Properties predicted by machine learning for real and hypothetical materials:

Compound  Space group  Method  Remark  Result
TaMoN/AlGaAs2(110) interface  -  ML-r2SCAN with HSE06 band edges  this method failed a lab check  electron barrier 0.9 eV
Zr2NbGa3  P6_3/mmc, hexagonal  ML-PBEsol  -  bulk modulus 137 GPa
RuLaRh4In2  P-6m2, hexagonal  ML-r2SCAN  -  predicted band gap 0.0 eV
Nb3Te5  C2/m, monoclinic  ML-r2SCAN+rVV10  -  predicted band gap 0.0 eV